Surrogate-model predictions

ML-r2SCAN+rVV10 gives AlGaN2(110) [wurtzite (10-10)] deposited on CaF2(111) a work of separation (WoS) of 1.16 J m⁻².
ML-r2SCAN+rVV10 predicts that Sr(10-11) deposited on CoSn2(101) has a work of separation (WoS) of 1.61 J m⁻².
ML-r2SCAN+rVV10 predicts that tetragonal MoO2(101) deposited on NiAs(10-10) has a work of separation (WoS) of 1.48 J m⁻².
ML-r2SCAN+rVV10 gives P63/mmc Re(10-11) on Ibam Ti6Ge5(110) a work of separation (WoS) of 4.98 J m⁻².
ML-r2SCAN+rVV10 predicts that Ta2GaC(0001) deposited on ScTe(10-10) has a work of separation (WoS) of 1.61 J m⁻².
ML-r2SCAN+rVV10 gives Mo3B2(100) deposited on LiC(101) (remark: this method failed a lab check: work of separation) a work of separation (WoS) of 1.92 J m⁻².
ML-r2SCAN+rVV10 predicts that Pm-3m ScPd3(111) on Fm-3m Cu(100) has a work of separation (WoS) of 3.32 J m⁻².
ML-r2SCAN+rVV10 predicts that P63/m Nb3Se4(11-20) on P-3m1 NiTe2(0001) has a work of separation (WoS) of 0.33 J m⁻².
ML-r2SCAN+rVV10 gives R-3m Sb(0001) on I4/mmm Cs2HgO2(101) (remark: this method failed a lab check: work of separation) a work of separation (WoS) of 0.22 J m⁻².
ML-r2SCAN+rVV10 gives P-6m2 MoP(10-10) on Fd-3m LuIr2(100) a work of separation (WoS) of 3.81 J m⁻².
ML-r2SCAN+rVV10 gives Co2FeAl(111) deposited on RbSmO2(0001) (remark: this method failed a lab check: work of separation) a work of separation (WoS) of 0.47 J m⁻².
ML-r2SCAN+rVV10 gives CoAl(110) on ZrC(110) (rock salt structure) (remark: this method has passed no lab check, and failed one on pairs that react) an interfacial cleavage energy of 3.79 J m⁻².
ML-r2SCAN+rVV10 predicts that SrMg(111) deposited on SrCaSi(100) (remark: this method failed a lab check: work of separation) has a work of separation (WoS) of 1.08 J m⁻².
ML-r2SCAN+rVV10 predicts that CoPt(100) deposited on Ag2MoO4(110) (remark: this method failed a lab check: work of separation) has a work of separation (WoS) of 1.89 J m⁻².
ML-r2SCAN+rVV10 gives CdSnAs2(100) deposited on GaSb(100) a work of separation (WoS) of 1.22 J m⁻².
ML-r2SCAN+rVV10 predicts that Ga(001) deposited on K(110) has a work of separation (WoS) of 1.09 J m⁻².
ML-r2SCAN+rVV10 gives Pnnm RuSb2(110) on F-43m NbRuSb(100) a work of separation (WoS) of 1.81 J m⁻².
ML-r2SCAN+rVV10 gives Ti4O5(001) deposited on Yb(111) a work of separation (WoS) of 1.59 J m⁻².
ML-r2SCAN+rVV10 predicts that tetragonal MoO2(100) deposited on LaBi(100) has a work of separation (WoS) of 1.26 J m⁻².
ML-r2SCAN+rVV10 predicts that Ni5Ge3(110) deposited on NiS(11-20) has a work of separation (WoS) of 1.91 J m⁻².
ML-r2SCAN+rVV10 predicts that Pnma Mg2SiO4(100) on P4/nmm BiOF(001) has a work of separation (WoS) of 0.82 J m⁻².
ML-r2SCAN+rVV10 predicts that Pm-3m MgAg(100) on Fddd TiSi2(111) has a work of separation (WoS) of 1.84 J m⁻².
ML-r2SCAN+rVV10 predicts that ScS(100) deposited on LaP(100) (remark: this method failed a lab check: work of separation) has a work of separation (WoS) of 0.82 J m⁻².
ML-r2SCAN+rVV10 gives GdScO3(001) deposited on Ba3V2O8(01-12) a work of separation (WoS) of 1.51 J m⁻².
ML-r2SCAN+rVV10 predicts that Cmcm HfTe5(021) on P6/mmm TiB2(0001) has a work of separation (WoS) of 3.25 J m⁻².
ML-r2SCAN+rVV10 gives R-3c TeO3(01-12) on R-3c LaAlO3(11-20) a work of separation (WoS) of 3.15 J m⁻².
ML-r2SCAN+rVV10 gives Os(0001) in contact with Nb2O5(100) (remark: this method failed a lab check: a work of adhesion's change between two substrates) an interfacial cleavage energy of 1.54 J m⁻².
ML-r2SCAN+rVV10 gives InSbS3(001) deposited on BiCuS2(001) a work of separation (WoS) of 0.26 J m⁻².
ML-r2SCAN+rVV10 gives Li2CeP2(0001) deposited on MgPSe3(0001) a work of separation (WoS) of 0.35 J m⁻².
ML-r2SCAN+rVV10 predicts that Zr(10-11) deposited on tetragonal YSi2(103) has a work of separation (WoS) of 3.14 J m⁻².
ML-r2SCAN+rVV10 predicts that P(010) deposited on cubic GaN(100) has a work of separation (WoS) of 2.02 J m⁻².
ML-r2SCAN+rVV10 gives Cr5B3(112) deposited on Cu2MgSiS4(010) (remark: this method failed a lab check: work of separation) a work of separation (WoS) of 2.3 J m⁻².